Estimates for ideal, clean interfaces

ML-predicted r2SCAN+rVV10 predicts that P-31m Ta2N(10-10) on Pbca HfO2(010) (remark: this method failed a lab check: work of separation) has a separation work of 3.28 J m⁻².

ML-predicted r2SCAN+rVV10 predicts that Im-3m W(110) on P63/mmc Na3Sb(0001) (remark: this method failed a lab check: work of separation) has a separation work of 1.12 J m⁻².

ML-predicted r2SCAN+rVV10 gives Imma BaAg2(112) on P4/mmm TaRu(101) a separation work of 2.26 J m⁻².

ML-predicted r2SCAN+rVV10 predicts that C2/m TaSb2(20-1) on I4/mmm In(001) has a separation work of 1.22 J m⁻².